Predictions of a model fitted to DFT (not simulated directly).

tetragonal ordered Th3In0.25Ga0.75 [P4/mmm, No. 123] was studied in ML-r²SCAN, where its lowest plasmon equals 13 eV.
Within ML-r2SCAN+rVV10 with HSE06 band edges, an In monovacancy in tetragonal AuCuInGaTe4 [I-4, No. 82] (optimal growth conditions for forming the defect) (remark: further charges may be stable) is found to have a formation energy with Fermi level at valence band top (charge -1) of 1.7 eV.